Learned estimates of DFT results for real and hypothetical materials.

[ML-r2SCAN+rVV10] Sr2PbSe3 (Immm): m_e* = 0.264 m_0
[ML-r2SCAN+rVV10] LaYSe2F2 (P1): m_e* = 0.75 m_0
[ML-r2SCAN+U] LaMn3Sc4O12 (Im-3): m_e* = 6.0 m_0
[ML-r2SCAN] Ba4Nd6Ta2Ti9O36 (P-1): m_e* = 1.59 m_0
[ML-r2SCAN+rVV10] Ge2Sb2Mo2Se3S10 (P1): m_e* = 0.95 m_0
[ML-r2SCAN+rVV10] KRb3In8Bi4Br24 (P1): m_e* = 1.49 m_0
[ML-r2SCAN+U] C8H8Sr2Na2O14U (P-1): m_e* = 44 m_0
[ML-r2SCAN] LiMgNb3O6 (P6322): m_e* = 2.54 m_0